* Pn-3m SiC2N4(110) on Pnma CaTiO3(100), fit 2: ML-r2SCAN+rVV10 with HSE06 band edges Ev(SiC₂N₄) - Ev(CaTiO₃) 0.57 eV
* SrCO₃(100) on a CaSc₂O₄(100) substrate: ML-r2SCAN+rVV10 with HSE06 band edges Ev(SrCO₃) - Ev(CaSc₂O₄) -1.11 eV
* BaTe(100) on a CaF₂(110) substrate: ML-r2SCAN+rVV10 with HSE06 band edges Ev(BaTe) - Ev(CaF₂) 5.43 eV
* rhombohedral GeTe(11-20) on a Rb₂S₃(010) substrate: ML-r2SCAN+rVV10 with HSE06 band edges Ev(GeTe) - Ev(Rb₂S₃) 0.97 eV
* LiH(100) on a La₂Zr₂O₇(110) substrate: ML-r2SCAN+rVV10 with HSE06 band edges Ev(LiH) - Ev(La₂Zr₂O₇) 1.95 eV
* Ba₂SnO₄(001) on a hexagonal Si₃N₄(11-20) substrate: ML-r2SCAN+rVV10 with HSE06 band edges Ev(Ba₂SnO₄) - Ev(Si₃N₄) -1.03 eV
* tetragonal ZrO₂(100) on a CuInS₂(110) substrate: ML-r2SCAN+rVV10 with HSE06 band edges Ev(ZrO₂) - Ev(CuInS₂) -3.00 eV
* Fm-3m SrCl2(111) on R-3m RbDyO2(0001): ML-r2SCAN+rVV10 with HSE06 band edges (remark: 4f levels left out) Ev(SrCl₂) - Ev(RbDyO₂) -5.55 eV
* orthorhombic BaTiO₃(010) on an Y₃TaO₇(010) substrate: ML-r2SCAN+rVV10 with HSE06 band edges Ev(BaTiO₃) - Ev(Y₃TaO₇) -0.66 eV
* P-3m1 HfS2(0001) on Pnma YF3(010): ML-r2SCAN+rVV10 with HSE06 band edges Ev(HfS₂) - Ev(YF₃) 4.01 eV
* F-43m BP(110) on Pmc21 AlGaN2(110) [wurtzite (10-10)]: ML-r2SCAN+rVV10 with HSE06 band edges Ev(BP) - Ev(AlGaN₂) 2.28 eV
* SrMg₂N₂(0001) on a Rh₂O₃(100) substrate: ML-r2SCAN+rVV10 with HSE06 band edges Ev(SrMg₂N₂) - Ev(Rh₂O₃) 0.33 eV